Estimated by a model fitted to DFT

| formula | theory | remark | result |
|---|---|---|---|
| fcc Co (100) with a 1T'-MoTe$_2$ (001) overlayer | ML-estimated r²SCAN+rVV10 | - | ideal work of separation (W$_{sep}$) 1.37 J/m^2 |
| cubic CeO$_2$ (111) with a hexagonal BaAg$_5$ (0001) overlayer | ML-estimated r²SCAN+rVV10 | this method failed a lab check: work of separation | ideal work of separation (W$_{sep}$) 1.21 J/m^2 |
| orthorhombic Ca$_3$VN$_3$ (010) with a L12 Ni$_3$Si (111) overlayer | ML-estimated r²SCAN+rVV10 | this method failed a lab check: work of separation | ideal work of separation (W$_{sep}$) 1.37 J/m^2 |
| C15 YPt$_2$ (111) with a bcc W (110) overlayer | ML-estimated r²SCAN+rVV10 | - | ideal work of separation (W$_{sep}$) 4.56 J/m^2 |
| cubic TiRu (111) with an A15 Nb$_3$Te (111) overlayer | ML-estimated r²SCAN+rVV10 | - | ideal work of separation (W$_{sep}$) 5.37 J/m^2 |
| P-6m2 ZrTe(10-10) on Im-3m W(111) | ML-estimated r²SCAN+rVV10 | - | ideal work of separation (W$_{sep}$) 2.1 J/m^2 |
| Cmcm LaRh(111) on R-3m NaTmS2(10-14) | ML-estimated r²SCAN+rVV10 | this method failed a lab check: work of separation | ideal work of separation (W$_{sep}$) 1.22 J/m^2 |
| tetragonal TiAl$_3$ (101) with a monoclinic CuAl (11$\bar{2}$) overlayer | ML-estimated r²SCAN+rVV10 | - | ideal work of separation (W$_{sep}$) 3.08 J/m^2 |
| cubic LaP (100) with a δ-NbN (100) overlayer | ML-estimated r²SCAN+rVV10 | this method failed a lab check: work of separation | ideal work of separation (W$_{sep}$) 1.19 J/m^2 |
| Ce(111) on AlPO4(10−12) (berlinite structure) | ML-estimated r²SCAN+rVV10 | this method failed a lab check: a work of adhesion's change between two substrates | separation work 1.68 J/m^2 |
| antiperovskite Sr$_3$BiN (110) with a hexagonal Cd (0001) overlayer | ML-estimated r²SCAN+rVV10 | this method failed a lab check: work of separation | ideal work of separation (W$_{sep}$) 1.06 J/m^2 |
| pyrochlore Bi$_2$Ru$_2$O$_7$ (110) with a hexagonal Ti$_5$Si$_3$ (10$\bar{1}$0) overlayer | ML-estimated r²SCAN+rVV10 | - | ideal work of separation (W$_{sep}$) 5.3 J/m^2 |